Rough figures, taken from calculations and perturbed at random.

In the approximate r²SCAN description of substitutional Bi on Ge or Si sites at the Ge/Si(110) interface (sheet concentration of 1.59×10¹⁴ atoms/cm²), the energy change on moving the impurity from bulk silicon to the interface is 0.0 eV.
Method: approximate HSE; property: (2+/0) charge transition level below the CBM; structure: a chlorine-on-sulfur substitution paired with an interstitial hydrogen atom in tungstenite (tungsten disulphide) (P63/mmc); value: about 1.2 eV.
Approximate r²SCAN | substitutional Bi on Ge or Si sites at the Si0.5Ge0.5/Si(001) interface (sheet concentration of 1.69×10¹⁴ atoms/cm²) (remark: the alloy is an ordered stand-in) | energy change on moving the impurity from bulk silicon to the interface | 0.1 eV
In the approximate HSE description of a fluorine-on-oxygen substitution paired with a germanium-on-indium substitution in c-indium sesquioxide, the complex binding energy for neutral pair from neutral constituents (energy released on pairing) is about -0.29 eV.
